# Estimates from a network trained on simulations for real and hypothetical materials (not simulated directly)

ML-r2SCAN+rVV10 run on orthorhombic ordered Rb0.5K0.5EuBi in No. 38 (remark: without LO-TO splitting) finished: ω_max(Γ) = 127 cm⁻¹
ML-r2SCAN+rVV10 run on tetragonal RbTaOCl4 in No. 135 finished: effective mass of electrons = 1.9 m_e
ML-GGA-PBEsol run on tetragonal FeNi8(110) in No. 139 finished: work function φ = 4.9 eV
ML-r2SCAN+rVV10 run on orthorhombic ordered CuSe0.75S0.25(012) in No. 31 finished: surface formation energy = 0.5 J/m^2
ML-r2SCAN+rVV10 with HSE06 band edges run on TaN(10-10) (P-6m2)/wurtzite-stannite Cu2HgSiSe4(010) interface (remark: this method failed a lab check) finished: n-type barrier height = 0.5 eV
ML-r2SCAN with HSE06's shift run on non-crystalline Hf0.94La0.06O0.965N0.67 (remark: a learned potential made the glass; this method failed a lab check) finished: estimated Tauc optical gap = 3.4 eV
ML-r2SCAN+U and HSE06 run on Ba(BF4)F in C2/c finished: optical permittivity ε_opt = 1.9
ML-r²SCAN run on trigonal Sc3HfPbN5 in No. 156 finished: ΔE_f = -1.6 eV per atom
ML-r2SCAN+rVV10 run on Cd(10-10)/1L-MoSSe (S side down) junction finished: unrelaxed separation energy per unit area = 0.5 J/m^2
ML-r2SCAN+rVV10 run on amorphous La46Nb45Ba9 oxide (remark: a learned potential made the glass) finished: elastic modulus = 70 GPa
ML-r2SCAN+rVV10 run on Pt(110)/1L-ZrS3 junction finished: unrelaxed separation energy per unit area = 2.3 J/m^2
ML-r²SCAN run on orthorhombic Hf6Co5Ir in No. 71, V_Ir^{0}, Ir-rich finished: ΔE_f = 3.4 eV
ML-r²SCAN run on amorphous SiO2/HfO2 with a mixed-oxide dipole layer (75% In, 25% Eu) (remark: a learned potential made the glass; this method failed a lab check; the HfO2 is largely crystalline) finished: threshold voltage shift = -0.22 V
ML-r2SCAN+rVV10 with HSE06 band edges run on GaSb in F-43m, Ge on Sb's site (remark: further charges may be stable) finished: ε(0/-) − E_v = 0.0 eV
ML-r²SCAN run on PtPb4 on top of InAlAs2(110) finished: interfacial energy γ = 0.6 J/m^2
ML-r2SCAN+rVV10 with HSE06 band edges run on orthorhombic KTaMoSe4 in No. 25, Ca_K, under the most favorable growth conditions for the defect (remark: further charges may be stable) finished: defect formation energy at mid-gap = 0.8 eV
ML-r²SCAN run on non-crystalline 35.7Y2O3-30.4Al2O3-12.5Ta2O5-21.4SiO2 (mol%) (remark: a learned potential made the glass) finished: form. energy = -3.4 eV per atom
ML-r2SCAN+rVV10 run on amorphous Zr58Al15La15Si12 oxynitride with 13% N (remark: a learned potential made the glass) finished: dens. = 5.1 g/cm3
ML-r²SCAN run on orthorhombic Y2Zr in No. 63 finished: modulus of rigidity = 30 GPa
ML-r2SCAN+rVV10 run on monoclinic In31ZrTe16S32 in No. 8 finished: estimated electronic band gap = 0.4 eV
ML-r²SCAN run on amorphous Si51Y44Al5 oxynitride with 26% N (remark: a learned potential made the glass) finished: estimated energy gap including band tails = 3.6 eV
ML-HSE run on monoclinic Sr2GaSiN in No. 11, C_N (remark: further charges may be stable) finished: ε(0/-) − E_v = 0.2 eV
ML-r²SCAN run on hexagonal TiRu3B2 in No. 194 finished: bulk modulus B_0 = 288 GPa
ML-r²SCAN run on triclinic MnBeZn14Ge16As24P8 in No. 1 finished: ΔE_f = -0.2 eV per atom
ML-r²SCAN run on tetragonal SiOSe in No. 81 finished: effective mass of electrons = 0.5 m_e
ML-r²SCAN run on orthorhombic TlNb3O8 in No. 71 finished: total (electronic + ionic) dielectric constant = 38
ML-r2SCAN with HSE06 band edges run on KAu4AsS4 in P21, Au vacancy, in the growth that favours it most (remark: further charges may be stable) finished: defect formation energy at mid-gap = 0.5 eV
ML-r²SCAN run on SnSb4Se4 in Pmmn, (001) surface finished: work function φ = 4.6 eV
ML-r2SCAN+rVV10 run on monoclinic Cs2H4TeO6 in No. 15 finished: estimated electronic band gap = 3.7 eV
ML-HSE run on monoclinic Sr3TeO6 in No. 14 (remark: without LO-TO splitting) finished: ω_max(Γ) = 725 cm⁻¹
ML-r2SCAN+U, with HSE06's ε∞ run on orthorhombic Ga2MoO6 in No. 19 finished: total (electronic + ionic) dielectric constant = 22
ML-r²SCAN run on Mn2Co in Cmcm, neutral Co vacancy, Co-rich finished: ΔE_f = 2.0 eV